# Output of a DFT surrogate for possibly hypothetical materials (not calculations)

Bi2SrSb2O9 (space group I4/mmm, #139); ML-GW (G0W0 from r2SCAN); estimated band gap with spin-orbit coupling: 3.51 eV
Rh6Ir5Ga12ScBa (space group Pm, #6); ML-r²SCAN; resistivity times mean free path along best axis: 13.3 ×10⁻¹⁶ Ω m²
TiZnLa2Te6 (space group P2_1/c, #14); ML-r2SCAN + SOC; valence spin splitting coefficient α: 0.0000 eV Å
Nb(110) [Im-3m]/BPO4(100) [I-4] interface; ML-r2SCAN+rVV10; shortest distance across: 2.13 Å
GdAlTeO6 (space group P312); ML-r2SCAN shifted to the HSE06 gap; Abbe number: 52.2
In2TiMg15Ca12O32 (space group Pm, #6); ML-HSE06; estimated least direct gap: 4.93 eV
Mg5B6O14 (space group P21/c), B on Mg's site, in the growth that favours it most; ML-r2SCAN with HSE06 band edges (remark: further charges may be stable); formation energy with Fermi level at valence band top (charge 0): 3.50 eV
Al2NiSr (space group Cmcm, #63); ML-r²SCAN; Poisson ratio: 0.226
Ga4V5 (space group P6_3/mcm, #193); ML-r²SCAN; elastic constant (C13): 44 GPa
Ga2Lu (space group Imma, #74); ML-r²SCAN; bulk over shear modulus: 1.57
Ga4CoFeIn2 (space group Pm, #6); ML-r²SCAN; states at Fermi level: 0.331 per eV per atom
Y4Ti8Ge3N (space group P-3m1, #164); ML-r²SCAN; interband ε2 (5 eV): 8.20
IrCo3S8 (space group C2/m, #12); ML-r2SCAN+rVV10; daylight through a 10 nm film: 31.5 %
ZrAl3 (space group Pm-3m); ML-r²SCAN; daylight through a 10 nm film: 31.9 %
InCuSn2S6 (space group C2/c); ML-r²SCAN; volume: 23.4 Å³/atom
Ni2Mg7PuO12 (space group P2/m, #10); ML-r2SCAN and HSE06; ionic permittivity: 7.9
AuCsP2S7 (space group C2/c, #15); ML-r²SCAN; r2SCAN gap without the coupling: 1.49 eV
Y4TeS5 (space group C2/m); ML-r²SCAN; highest polar longitudinal frequency: 341 cm-1
Au38Y18Rb (space group P4/mmm, #123); ML-r²SCAN; elastic constant (C12): 79 GPa
NiZr2Ge6 (space group P-3m1, #164); ML-r²SCAN; interband ε2 (0.5 eV): 78
Pt4Ir3Fe (space group I4/mmm, #139); ML-r²SCAN; interband ε2 (2 eV): 33.7
MoNiIn2Sr2O9 (space group Pca2_1, #29); ML-r2SCAN+U; widest phonon gap: 39 cm-1
BeDy3SbS7 (space group P6_3, #173); ML-r2SCAN and HSE06; elastic constant (C11): 98 GPa
Ni6Al9Gd2Cs2Sb9 (space group Cmcm, #63); ML-r²SCAN; states at Fermi level with spin-orbit coupling: 0.241 per eV per atom